A fitted model's guesses for known or invented materials (not first-principles results):

formula & symmetry & case & method & remark & result \\
\hline
CaAu$_{5}$/3C-SiC(001) stack & - & - & ML-r2SCAN & - & interfacial energy 1.02 J/m2 \\
amorphous Al27As4Se48S21 & - & - & an ML model of a learned potential & - & ρ 3.44 g cm⁻³ \\
CdCN$_{2}$(01$\bar{1}$2) deposited on ZnSe(100) & - & - & ML-r2SCAN+rVV10 with HSE06 band edges & - & VBO (CdCN$_{2}$ − ZnSe) -0.62 eV \\
rhombohedral ZnTaF$_{6}$ & R$\bar{3}$ & - & ML-r2SCAN and HSE06 & - & ε$_{∞}$ 2.22 \\
orthorhombic AgInAl$_{2}$As$_{2}$S$_{2}$ & Pmc2$_{1}$ & - & ML-HSE06 & - & predicted electronic band gap 1.81 eV \\
amorphous Mo46La30Hf24 oxynitride with 16% N & - & - & ML-r2SCAN with HSE06's shift & a learned potential made the glass; this method failed a lab check & predicted Tauc-plot optical bandgap 3.62 eV \\
La7Si6Ir4C2 & P4/mmm & - & ML-r2SCAN & - & predicted electronic band gap 0.00 eV \\
ML ZrNCl/TaSe$_{2}$ & - & - & ML-r2SCAN+rVV10 with HSE06 band edges & this method failed a lab check & Φ$_{Bn}$ 0.99 eV \\
Ba4Sb2Se & I-42d & (102) surface & ML-r2SCAN & - & ionization potential 3.22 eV \\
monoclinic Na$_{3}$LiTi$_{2}$O$_{6}$ & C2/m & - & ML-r2SCAN & - & hole effective mass m$_{h}$* 2.42 m_0 \\
Mg3Zn11Pd2Rh & R-3m & - & ML-r2SCAN & - & plasma frequency 4.61 eV \\
LaGa0.25Y0.75O3/NaTa0.25Sb0.75O3 on Sr0.5Pb0.5ZrO3(001) & - & - & an ML model of a dielectric-dependent hybrid + SOC & this method failed a lab check & VBO (LaGa$_{0.25}$Y$_{0.75}$O$_{3}$ − NaTa$_{0.25}$Sb$_{0.75}$O$_{3}$) 0.26 eV \\
(0001)-oriented trigonal Mg$_{2}$Zr$_{2}$Sb$_{3}$AsO$_{16}$ surface & P$\bar{3}$ & - & ML-r2SCAN & - & ionization potential 8.39 eV \\
SrSn$_{0.25}$Ti$_{0.75}$O$_{3}$/AgNbO$_{3}$ heterojunction, pseudomorphic on BaSnO$_{3}$(001) & - & - & an ML model of a dielectric-dependent hybrid + SOC & this method failed a lab check & CBO (AgNbO$_{3}$ − SrSn$_{0.25}$Ti$_{0.75}$O$_{3}$) -0.62 eV \\
tetragonal Ni$_{6}$Ti$_{2}$C & I4/mmm & - & ML-r2SCAN & - & ΔH$_{f}$ -0.31 eV per atom \\
rhombohedral ZnMnF$_{6}$ & R$\bar{3}$ & - & ML-r2SCAN+U and HSE06 & - & static ε$_{r}$ 6.50 \\